Surrogate-model predictions (not first-principles results).

## NaY2AgS4 (Imma, #74)
ML-DFT-r2SCAN results
effective hole mass: 0.83 m_0

## LiMgMnMoO4 (I-4m2, #119)
ML-r2SCAN+U results
effective hole mass: 2.51 m_0

## RbAgSe2 (P63/mmc, #194)
ML-r2SCAN+rVV10 results
effective hole mass: 1.17 m_0

## Hg(ClF)2(AsF6)2 (P-1, #2)
ML-r2SCAN+rVV10 results
effective hole mass: 19.4 m_0